Estimates, from a fitted model

For each compound: ML-estimated band gap [electronvolts]; ML-estimated heat conductivity [W/(cm K)]; ML-estimated Debye characteristic temperature [K]; ML-estimated Young's modulus [GPa]
Mg$_{0.3}$Sr$_{0.7}$O: 5.57 0.0387 470 154
K2GeTe3: 1.15 0.0078 140 18.1
Al9LiTe14: 2.05 0.0172 195 35.3
In$_{0.53}$Ga$_{0.37}$Al$_{0.1}$P$_{0.05}$As$_{0.95}$: 1.01 0.0443 283 86
AlTa3.75Nb0.25Se8 [F-43m]: 0.20 0.0165 243 102
Cu$_{2}$CoHg$_{0.05}$Sn$_{0.95}$Se$_{4}$: 1.08 0.0219 231 61
Zr2In2Se7: 1.15 0.0099 192 44.0
Ag1 Fe2 Hf2 In1 Te8: 0.41 0.0095 167 46.9